Learned estimates of DFT results for known or invented materials

Formula & Functional & Density [g/cm³] \\
\hline
a-AsSbS (atomic ratio As:Sb:S = 9:37:54) & an ML model of a learned potential & 4.0 \\